Compound  Theory  Result
tetragonal Bi2O2Se (103) deposited on rhombohedral CaUO4 (01-12)  ML-r²SCAN+rVV10 with HSE06 band edges  valence band step from CaUO4 to Bi2O2Se 2.11 eV
cubic Cu3VS4 (100) deposited on hexagonal MoTe2 (0001), lattice match 2  ML-r²SCAN+rVV10 with HSE06 band edges  valence band step from MoTe2 to Cu3VS4 0.07 eV